Compound & Symmetry & Case & Functional & Remark & Result \\
\hline
Ag3TaO4 & C2/c & Ti on Ta's site & ML-HSE06 & further charges may be stable & (0/1-) thermodynamic transition level above the valence band edge 0.36 eV \\
a-SiO$_2$/a-HfO$_2$ interface with Ac–Sn oxide interlayer (cation ratio 50:50) & - & - & ML-r2SCAN & a learned potential made the glass; this method failed a lab check; the HfO2 is largely crystalline & ΔVt -0.401 V \\
amorphous GePTeSe (atomic ratio Ge:P:Te:Se = 6:7:6:81) & - & - & ML-r2SCAN with HSE06's shift & a learned potential made the glass; this method failed a lab check & estimated Tauc optical gap 1.38 eV \\
amorphous Hf$_{21.7}$Si$_{8.2}$Ta$_3$O$_{67.2}$ & - & - & ML-r2SCAN+rVV10 & a learned potential made the glass & Young's modulus 116 GPa \\
La (111) on a Mo$_2$B (101) substrate & - & - & ML-r2SCAN+rVV10 & this method failed a lab check & work of separation 3.36 J m-2 \\
amorphous Ga55B39Cu6 at 2.334 g/cm³ & - & - & ML-r2SCAN & a learned potential made the glass & zero-frequency dielectric constant 19.3 \\
W$_5$Te$_4$ & No. 87 & Te_W–W_Te double antisite, charge: 0 & ML-r2SCAN & - & antisite pair formation energy (nearby sites) 4.46 eV \\
Be5Au on diamond(110) & - & - & ML-r2SCAN & - & specific interfacial energy 3.05 J m-2 \\